Calculated results with some random noise added

{"formula": "InGaZnO4", "sg": "P2/m", "case": "N on the O sublattice paired with N occupying one O site at nearest-neighbour distance, an ordered alloy", "xc": "approximate HSE06", "position of the -1/-2 level above the VBM [eV]": 2.36}
{"formula": "tetragonal SrTiO3", "case": "La substituting for Sr beside substitutional Al on the Ti sublattice", "xc": "approximate HSE06", "remark": "sensitive to the host's soft mode; the perfect host can distort, which the reference lacks", "binding energy for all-neutral constituents [eV]": 3.14}
{"formula": "bulk 2H-WSe2", "case": "Nb on W's site next to a vacancy of Se", "xc": "approximate HSE06", "binding energy (positive if they attract) (between neutral defects) [eV]": -0.23}
{"formula": "alpha-Ge", "case": "1NN complex of one In atom in place of a host Ge atom with the Ge vacancy", "xc": "approximate HSE06", "transition level above valence band (0/-1) [eV]": 0.57}
{"formula": "rutile GeO2", "sg": "P42/mnm", "case": "Ga_Ge-H_i complex", "xc": "approximate HSE06", "binding energy at E_F = mid-gap [eV]": 0.47}
{"formula": "zircon-type HfSiO4", "case": "N on O's site next to P on Si's site", "xc": "approximate HSE06", "complex binding energy with E_F at mid-gap [eV]": 1.1}
{"formula": "cuprite Cu2O", "case": "single Zn atom replacing Cu and Cl on the O sublattice side by side", "xc": "approximate HSE06", "remark": "the host may rearrange around Cl_O–Zn_Cu(-1)", "charge transition level (0/-1) below the conduction band minimum [eV]": 0.21}
{"formula": "monoclinic HfO2", "sg": "P21/c", "case": "Sr on the Hf sublattice adjacent to Li at an interstitial site", "xc": "approximate HSE06", "remark": "at or just beyond a band edge in HSE06", "ε(-1/-2) above the valence band maximum [eV]": 5.95}
{"formula": "ZnTe", "case": "mobile interstitial P in charge state +1, zinc-blende", "xc": "approximate HSE06", "hopping barrier for long-range diffusion (in all three dimensions) [eV]": 0.88}
{"formula": "In0.5Ga0.5As, with In and Ga in alternate (001) planes (the real alloy is mostly random)", "case": "La(i) in the +3 charge state", "xc": "approximate r2SCAN", "migration barrier (within the (0 0 1) plane) [eV]": 1.15}
{"formula": "α-Al2O3", "sg": "R-3c", "case": "C_Al-Mg_Al pair", "xc": "approximate HSE06", "remark": "C_Al–Mg_Al(-4) has rearranged away from the named sites; the host may rearrange around C_Al–Mg_Al(-4); C_Al–Mg_Al(-4) may not be converged; C_Al–Mg_Al(-5) has rearranged away from the named sites; the host may rearrange around C_Al–Mg_Al(-5); some electrons of C_Al–Mg_Al(-5) may be the host's own; C_Al–Mg_Al(-5) may not be converged", "energy of the -4/-5 transition below the conduction band bottom [eV]": -0.19}
{"formula": "zinc-blende GaAs", "case": "nearest-neighbor pair of Cu at a Ga site and As on the Ga site", "xc": "approximate HSE06", "energy of the 0/-1 transition above the valence band top [eV]": 0.58}
{"formula": "HfZrO4", "sg": "Pc", "case": "Ga_Hf-N_O pair, an ordered alloy", "xc": "approximate HSE06", "remark": "Ga_Hf–N_O(+6) may not be converged; the host may rearrange around Ga_Hf(+1); the host may rearrange around N_O(+7); N_O(+7) may not be converged", "binding energy when E_F lies at the host's own trapped hole's level [eV]": 1.74}
{"formula": "cubic diamond (C)", "case": "single C vacancy as a nearest neighbour of O at a site normally held by C", "xc": "approximate HSE06", "binding energy associated with O_C(0) + v_C(0) → O_C–v_C(0) [eV]": 5.01}
{"formula": "wurtzite GaN", "case": "complex of the Fe_Ga substitutional defect and an empty Ga lattice site at nearest-neighbour separation", "xc": "approximate HSE06", "charge-conserving binding energy for Fe_Ga(0) + v_Ga(+1) → Fe_Ga–v_Ga(+1) [eV]": 0.42}
{"formula": "silicon", "case": "nearest-neighbour pair of a single Si vacancy and an empty Si lattice site", "xc": "approximate HSE06", "(0/-1) level measured from the valence band maximum [eV]": 0.46}
{"formula": "cubic Y2O3", "sg": "Ia-3", "case": "Ca_Y-Ge_Y pair", "xc": "approximate HSE06", "binding energy of the pair in charge state +1 [eV]": 1.08}
{"formula": "MoS2", "sg": "P63/mmc", "case": "migration of interstitial boron, bulk 2H, charge -1", "xc": "approximate HSE06", "hopping barrier for long-range diffusion (within the (0 0 1) plane) [eV]": 1.39}
{"formula": "fluorite CaF2", "case": "complex of substitutional Y on the Ca site and a single La atom replacing Ca at nearest-neighbour separation", "xc": "approximate HSE06", "remark": "the host may rearrange around La_Ca–Y_Ca(-1); the host may rearrange around La_Ca–Y_Ca(-2); at or just beyond a band edge in HSE06", "ε(-1/-2) above the valence band maximum [eV]": 9.82}
{"formula": "zinc-blende BAs", "case": "Fe_int(0), unpaired electrons: 2", "xc": "approximate r2SCAN", "energy barrier for diffusion (excluding formation) (in all three dimensions) [eV]": 1.98}
{"formula": "2H-WS2", "case": "substitutional Ta on the W sublattice beside an O_S substitution", "xc": "approximate HSE06", "binding energy evaluated at the valence band's top [eV]": 0.1}
{"formula": "rhombohedral perovskite LaAlO3", "case": "Si on Al's site next to a vacancy of La", "xc": "approximate HSE06", "charge transition level (-1/-2) below the conduction band minimum [eV]": 4.69}
{"formula": "monoclinic Ga2O3", "case": "Hf_Ga-N_O pair", "xc": "approximate HSE06", "energy released by the reaction Hf_Ga(+1) + N_O(+1) → Hf_Ga–N_O(+2) [eV]": -0.22}
{"formula": "monoclinic ZrO2", "sg": "P21/c", "case": "Al substituting for Zr paired with an extra, interstitial H atom", "xc": "approximate HSE06", "transition level above valence band (0/-2) [eV]": 4.23}
{"formula": "α-quartz SiO2", "case": "C on O's site next to Sn on Si's site", "xc": "approximate HSE06", "remark": "C_O–Sn_Si(-2) has rearranged away from the named sites", "stabilization energy of the pair in C_O(-2) + Sn_Si(0) → C_O–Sn_Si(-2) [eV]": 1.71}
{"formula": "bixbyite In2O3", "case": "N-on-O substitution adjacent to Si at a site normally held by In", "xc": "approximate HSE06", "remark": "the host may rearrange around N_O–Si_In(+2)", "transition level above valence band (+3/+2) [eV]": 1.39}
{"formula": "zinc-blende CdTe", "case": "vacant Cd site directly beside a single Ag atom replacing Cd", "xc": "approximate HSE06", "remark": "Ag_Cd–v_Cd can rearrange into a lower defect", "-1/-2 charge-state transition energy above the VBM [eV]": 0.83}
{"formula": "2H-AlN", "case": "C on N's site next to Ge on Al's site", "xc": "approximate HSE06", "binding energy in the neutral charge state [eV]": 4.74}
{"formula": "4H-SiC", "sg": "P63mc", "case": "interstitial H atom in the first coordination shell of the Si monovacancy", "xc": "approximate HSE06", "remark": "v_Si–H_i can rearrange into a lower defect; v_Si can rearrange into a lower defect", "binding energy of the complex formed via v_Si(0) + H_i(-1) → v_Si–H_i(-1) [eV]": 4.64}
{"formula": "β-Si3N4", "case": "C_N-O_N pair", "xc": "approximate HSE06", "binding energy for C_N(0) + O_N(+1) → C_N–O_N(+1) [eV]": -0.01}
{"formula": "Sc2O3", "case": "Ca interstitial, q = +2, bixbyite", "xc": "approximate r2SCAN", "activation energy for migration (in all three dimensions) [eV]": 2.41}
{"formula": "TiO2", "sg": "I41/amd", "case": "mobile interstitial Ru [+2], anatase", "xc": "approximate HSE06", "migration barrier (in all three dimensions) [eV]": 1.81}